Estimates, from a fitted model

For each compound: ML-estimated band gap [eV]; ML-estimated rigidity modulus [GPa]; ML-estimated enthalpy of formation [eV/atom]; ML-estimated volume per atom [Å^3]; ML-estimated room-temperature thermal conductivity [W/(m K)]
Li3AlZn3P4 is 2.14 48.1 -0.66 16.9 4.7
Al0.135Ga0.365In0.5P0.7As0.3 is 1.81 38.9 -0.44 23 5.2
CdAg2(AsS3)2 is 2.02 14.2 -0.24 22 0.56
Pr5Bi0.8As1.2S9Cl3 is 2.20 23.8 -1.80 24 0.68
SrLa2VO6 is 0.99 51 -3.36 14.2 1.8
Cd0.99Bi0.01O is 2.47 47.6 -1.32 13.0 6.8
GdB(SbTe4)2 is 0.45 14.0 -0.36 31 0.71
Li2Gd2As2Se9 is 1.50 16.4 -1.03 24 0.9
Sn2.75Pb0.25N4 is 1.61 100 0.04 13.1 19
Ag2KGe0.62Si0.38Se4 is 1.90 12.1 -0.52 26 0.36
Cd2Ge0.87Si0.13 is 0.29 25.8 0.01 23 4.1
Zn2MoSe0.85S0.15O7 is 4.29 21.0 -1.68 13.9 1.5
Ba2EuTaO6 is 3.83 68 -3.44 15.4 3.1
Sb7O5F11 is 4.32 14.8 -2.07 16.9 1.2
Mg0.85S0.9Al0.15P0.1 is 3.82 41.5 -1.55 18.7 1.9
Bi5Se5Br is 0.56 16.5 -0.36 30 0.50